Estimated by a model fitted to DFT

zinc-blende GaAs, P on the Ga sublattice next to one As atom in place of a host Ga atom; surrogate HSE06 (remark: shallow levels aren't counted); transition level below conduction band (+3/+2): 1.33 eV
α-quartz SiO2, Ga on Si's site next to P on O's site; estimated HSE06 (remark: shallow levels aren't counted); energy of the +1/0 transition below the conduction band bottom: 5.09 eV
β-Si3N4, Ba occupying one Si site in the first coordination shell of N substituting for Si; ML-estimated HSE06 (remark: shallow levels aren't counted); charge transition level (-4/-5) below the conduction band minimum: 0.95 eV
wurtzite GaN (P63mc), complex of P at a site normally held by Ga and the P_Ga substitutional defect at nearest-neighbour separation; ML-estimated HSE06 (remark: shallow levels aren't counted); +4/+2 thermodynamic level below the CBM: 1.49 eV
hafnon, HfSiO4, nearest-neighbour configuration of Sn substituting for Si and one Nb atom in place of a host Si atom; ML-estimated HSE06 (remark: shallow levels aren't counted); distance of the +1/0 level below the conduction band: 2.63 eV
diamond-cubic Ge, Pt on Ge's site next to Sn on Ge's site; estimated HSE06 (remark: shallow levels aren't counted); energy of the 0/-1 transition below the conduction band bottom: 0.24 eV
m-ZrO2, Ga on Zr's site next to S on O's site; ML-HSE06 (remark: shallow levels aren't counted); +7/+5 level below the conduction band minimum: 4.82 eV
orthorhombic Si2N2O, Ta in place of one Si atom beside substitutional B on the Si sublattice; estimated HSE06 (remark: shallow levels aren't counted); transition level below conduction band (+1/0): 6.19 eV
4H-SiC, one As atom in place of a host Si atom and the Br-on-C substitution on neighbouring sites; surrogate HSE06 (remark: shallow levels aren't counted); transition level below conduction band (+1/0): 0.7 eV
fluorite CeO2, F on O's site next to Sc on Ce's site; ML-HSE06 (remark: shallow levels aren't counted); CBM-referenced depth of ε(+1/0): 2.84 eV
bulk 2H-WSe2, Be atom at an interstitial site paired with interstitial W; ML-estimated HSE06 (remark: shallow levels aren't counted); +1/0 thermodynamic level below the CBM: 0.41 eV
alpha-Al2O3 (R-3c), 1NN complex of the P_O substitutional defect with the F-on-O substitution; ML-estimated HSE06 (remark: shallow levels aren't counted); transition level below conduction band (+4/+3): 6.59 eV
cubic diamond (C), Ge_C-Cu_i complex; ML-estimated HSE06 (remark: shallow levels aren't counted); 0/-1 level below the conduction band minimum: 1.09 eV
monoclinic HfO2 (P21/c), titanium substituting for hafnium paired with a W_Hf substitution; ML-HSE06 (remark: shallow levels aren't counted); -1/-2 thermodynamic level below the CBM: 0.61 eV
zinc-blende InP, Na on In's site next to Se on P's site; ML-predicted HSE06 (remark: shallow levels aren't counted); ε(0/-1) measured down from the conduction band edge: 1.23 eV
zinc-blende ZnSe (F-43m), nearest-neighbour configuration of the I-on-Se substitution and a vacancy on the Se sublattice; estimated HSE06 (remark: shallow levels aren't counted); ε(+3/+1) measured down from the conduction band edge: 1.44 eV
bulk 2H-MoS2, Zn atom occupying a Mo site beside a F atom occupying a S site; surrogate HSE06 (remark: shallow levels aren't counted); -1/-2 level below the conduction band minimum: 0.68 eV
hexagonal GeO2, interstitial iron beside hafnium replacing a germanium atom; ML-predicted HSE06 (remark: shallow levels aren't counted); CBM-referenced depth of ε(+2/+1): 3.36 eV
InGaZnO4 (P2/m), In vacancy with a single Zr atom replacing In as its nearest neighbour, an ordered alloy; ML-predicted HSE06 (remark: shallow levels aren't counted); transition level below conduction band (+1/-1): 1.93 eV
zinc-blende AlAs, one N atom in place of a host As atom and a single As vacancy side by side; surrogate HSE06 (remark: shallow levels aren't counted); energy of the +1/-1 transition below the conduction band bottom: 0.82 eV
rutile SnO2, nearest-neighbor pair of a V_Sn vacancy and a W_Sn substitution; ML-HSE06 (remark: shallow levels aren't counted); -1/-2 level below the conduction band minimum: 0.68 eV
diamond cubic Si (Fd-3m), 1NN complex of the Re-on-Si substitution with Na at an interstitial site; ML-predicted HSE06 (remark: shallow levels aren't counted); +3/+2 thermodynamic level below the CBM: 1.1 eV
monoclinic Ga2O3, complex of one C atom in an interstitial position and Mg occupying one Ga site at nearest-neighbour separation; ML-predicted HSE06 (remark: shallow levels aren't counted); ε(0/-1) measured down from the conduction band edge: 0.43 eV
zinc-blende CdTe, I on Te's site next to Mo on Cd's site; surrogate HSE06 (remark: shallow levels aren't counted); +2/+1 thermodynamic level below the CBM: 1.2 eV
alpha-CaF2, V_Ca-Cu_i complex; estimated HSE06 (remark: shallow levels aren't counted); E_C − ε(+1/0): 7.72 eV
rhombohedral LaAlO3, P on La's site next to Re on La's site; ML-predicted HSE06 (remark: shallow levels aren't counted); +3/+1 level below the conduction band minimum: 2.43 eV
zinc-blende GaP (F-43m), S at a P site paired with Sn substituting for Ga; ML-predicted HSE06 (remark: shallow levels aren't counted); transition level below conduction band (+2/0): 0.45 eV
cubic Sc2O3 (Ia-3), complex of an Al atom occupying a Sc site and a Cl_i interstitial; ML-HSE06 (remark: shallow levels aren't counted); depth of the +1/0 level below the CBM: 2.66 eV
wurtzite AlN (P63mc), 1NN complex of Hf on the Al sublattice with Lu at a site normally held by Al; ML-predicted HSE06 (remark: shallow levels aren't counted); 0/-1 level below the conduction band minimum: 0.45 eV
bixbyite Y2O3, B substituting for Y as a nearest neighbour of Ga substituting for O; ML-estimated HSE06 (remark: shallow levels aren't counted); energy of the -1/-2 transition below the conduction band bottom: 0.32 eV
HfZrO4 (Pc), Y on Hf's site next to a vacancy of Zr, an ordered alloy; estimated HSE06 (remark: shallow levels aren't counted); -1/-2 transition level relative to the CBM (downward): 3.73 eV
B4 ZnO, Li on Zn's site next to P on Zn's site; estimated HSE06 (remark: shallow levels aren't counted); transition level below conduction band (+2/0): 0.34 eV